## CaHf2O5 in P21/c, interstitial Cl
an ML model of the study of a defect (r²SCAN, against HSE06's band edges, with one trapped carrier's self-interaction removed) results
remark: further charges may be stable
defect formation energy E_f (E_F at midgap, most favorable chemical potentials): 2.75 eV

## Rh4Zn2SnGe in P4/mmm
ML-r2SCAN results
bare plasma frequency ω_pl: 4.98 eV

## ML gallium selenide contacted by nickel (100)
ML-r²SCAN+rVV10 results
unrelaxed interfacial cleavage energy: 1.13 J m⁻²

## SrMgPt2Ge2 in P-3m1
ML-r2SCAN results
predicted band-gap energy: 0.00 eV

## Bi6MgGe2S14 in Cc
ML-r²SCAN+rVV10 results
K_0: 37.5 GPa

## amorphous Zr34Al29Co26B11 oxynitride with 25% N
ML-r2SCAN results
remark: a learned potential made the glass
total dielectric constant (electronic + ionic): 16.1

## GaKSb4 in Pnma
ML-r2SCAN results
formation enthalpy: -0.30 eV atom⁻¹

## tantalum (110) on a tin dioxide (101) substrate
ML-r²SCAN+rVV10 results
remark: this method failed a lab check
W_sep: 4.58 J m⁻²